Surrogate-model predictions

When one F atom in place of a host N atom immediately neighbouring a vacant B site in h-BN (P63/mmc) is calculated with ML-predicted HSE06, the defect-pair binding energy for F_N(+2) + v_B(-1) → F_N–v_B(+1) is 4.97 eV.